Approximate values from a learned model:

ML-DD-RSH-CAM predicts that In on Mg's site in MgCaO2 (Cm) (remark: further charges may be stable) has an E(+1/0) - E_VBM of 6.24 eV.

an ML model of a dielectric-dependent hybrid+SOC predicts that the β-Al1.25Ga0.75O3/β-Al0.5Ga1.5O3 heterojunction grown on β-Ga2O3(001) (remark: this method failed a lab check) has a conduction band offset (β-Al0.5Ga1.5O3 relative to β-Al1.25Ga0.75O3) of -0.72 eV.

ML-DFT (r2SCAN) gives Y2MgO4 (P-3m1) a hole effective mass of 2.36 m_e.

ML-DFT (r2SCAN) predicts that hexagonal DyRhGa (P-6m2) has a bulk resistivity at room temperature of 35.2 uOhm cm.

ML-r2SCAN with HSE06 band edges predicts that S at the F position in tetragonal Ba2ZnF6 (I4/mmm) (remark: further charges may be stable) has an E(0/-1) - E_VBM of 2.66 eV.

ML-r2SCAN with HSE06 band edges predicts that Mn at the Si position in rhombohedral Si5O(PO4)6 (R-3) (under the most favorable growth conditions for the defect) (remark: further charges may be stable) has a formation energy with the Fermi level at midgap of 0.82 eV.

ML-hybrid DFT (HSE06) predicts that F on S's site in Ga4Se3S (Pm) (remark: further charges may be stable) has an E(0/-1) - E_VBM of 1.17 eV.

ML-r2SCAN+rVV10 with HSE06 band edges predicts that P63/mmc Zr(10-11) on R-3c LaAlO3(01-12) (remark: this method failed a lab check) has an electron barrier height of 1.65 eV.

ML-r2SCAN+rVV10 gives hexagonal Ti (10-10)/cubic GaSb (110) (remark: this method failed a lab check) a separation work of 2.61 J/m^2.

ML-r2SCAN+rVV10 predicts that orthorhombic LiCd2AuS4 (Cmmm) has a hole effective mass of 0.68 m_e.

ML-DFT (r2SCAN) predicts that crystalline Ta3Cu on top of a-ZrO2 (remark: a learned potential made the glass) has a W_sep (unrelaxed) of 3.69 J/m^2.

ML-hybrid DFT (HSE06) predicts that the (210) face of cubic K3SbS3 (P213) (from the bulk band edges) has an IP of 4.76 eV.